- Ba₄Y₂VSbO₁₂ (P1̄, #2), evaluated at temperature T = 300 K: ML-r²SCAN isotopically pure lattice thermal conductivity 1.61 W/(m K)
- LaTa₂Be₃NbN₈ (C2/m, #12), temperature: 300: ML-r²SCAN mean lattice thermal conductivity with one isotope of each element at 300 K by the Boltzmann equation in r2SCAN 5.2 W/(m K)
- Sr₃Hf₂O₇ (I4/mmm, #139), evaluated at temperature T = 300 K: ML-r²SCAN isotopically pure lattice thermal conductivity 2.58 W/(m K)
- K₂Ca₂Pb₂Mg₃Ge₄Se₁₆ (I4̄2d, #122), temperature: 300: ML-r²SCAN mean lattice thermal conductivity with one isotope of each element at 300 K by the Boltzmann equation in r2SCAN 0.34 W/(m K)
- In₂AlP₃ (Imm2, #44), evaluated at temperature T = 300 K: ML-r²SCAN isotopically pure lattice thermal conductivity 35 W/(m K)
- CuCoPtS4 (Imma), at 300 K: ML-r2SCAN+rVV10 isotopically pure lattice thermal conductivity 20.5 W/(m K)
- Si₂Ag₆Te₃Se₂S₁₄ (Cm, #8): ML-r2SCAN+rVV10 mean lattice thermal conductivity with one isotope of each element at 300 K by the Boltzmann equation in r2SCAN 0.39 W/(m K)
- NaBiTe₂ (Fd3̄m, #227): ML-r2SCAN+rVV10 mean lattice thermal conductivity with one isotope of each element at 300 K by the Boltzmann equation in r2SCAN 1.10 W/(m K)
- Be₂SiON₂ (Pmc2₁, #26), evaluated at temperature T = 300 K: ML-r²SCAN isotopically pure lattice thermal conductivity 126 W/(m K)
- sodium germanate (P2₁2₁2₁, #19): ML-r²SCAN mean lattice thermal conductivity with one isotope of each element at 300 K by the Boltzmann equation in r2SCAN 2.66 W/(m K)
- CsSrTaO₄ (Pnma, #62): ML-r²SCAN mean lattice thermal conductivity with one isotope of each element at 300 K by the Boltzmann equation in r2SCAN 1.20 W/(m K)
- BaPdSe (P-1), temperature: 300: ML-r2SCAN+rVV10 mean lattice thermal conductivity with one isotope of each element at 300 K by the Boltzmann equation in r2SCAN 1.07 W/(m K)
- lanthanum arsenate (Pbcn, #60): ML-r²SCAN mean lattice thermal conductivity with one isotope of each element at 300 K by the Boltzmann equation in r2SCAN 3.10 W/(m K)
- KVF₄ (C2/c, #15), evaluated at temperature T = 300 K: ML-r2SCAN+U isotopically pure lattice thermal conductivity 1.71 W/(m K)
- thallium cadmium fluoride (P6₃/mmc, #194), evaluated at temperature T = 300 K: ML-r2SCAN+U isotopically pure lattice thermal conductivity 0.89 W/(m K)
- Cs₂MgO₆ (P4₂/mnm, #136), evaluated at temperature T = 300 K: ML-r²SCAN isotopically pure lattice thermal conductivity 1.32 W/(m K)